Calculated results with some random noise added

approximate HSE06 predicts that Al on Y's site next to interstitial H in cubic Y2O3 has a transition level above valence band (+1/-1) of 4.13 eV.
approximate HSE06 gives the C_N-O_N complex in cubic BN (remark: at or just beyond a band edge in HSE06) a 0/-2 thermodynamic level (from VBM) of 5.91 eV.
approximate HSE06 gives substitutional Sc on the Al site adjacent to a vacancy on the N sublattice in wurtzite AlN (P63mc) (remark: at or just beyond a band edge in HSE06) a transition level for -2/-3 relative to the VBM of 5.49 eV.
approximate HSE06 gives interstitial C next to interstitial N in silicon (remark: at or just beyond a band edge in HSE06) a ε(+1/0) referenced to the valence band edge of -0.59 eV.